Surrogate-model predictions

Compound & Symmetry & Case & Method & Remark & Result \\
\hline
wurtzite GaN & - & gallium-site sodium complexed with gallium-site hafnium (Na$_{Ga}$–Hf$_{Ga}$) & surrogate HSE06 & shallow levels aren't counted & acceptor ionization energy (-/0) 0.71 eV \\
c-In$_2$O$_3$ & - & carbon interstitial complexed with indium-site tungsten (C$_{i}$–W$_{In}$) & surrogate HSE06 & shallow levels aren't counted & (2+/3+) CTL above the VBM 1.85 eV \\
alpha-Al$_2$O$_3$ & - & nitrogen interstitial complexed with aluminum-site strontium (N$_{i}$–Sr$_{Al}$) & ML-HSE06 & shallow levels aren't counted & (0/+) CTL above the VBM 1.97 eV \\
orthorhombic Si$_2$N$_2$O & No. 36 & nitrogen-site sulfur complexed with oxygen-site gallium (S$_{N}$–Ga$_{O}$) & ML-estimated HSE06 & shallow levels aren't counted & (0/+) CTL above the VBM 2.48 eV \\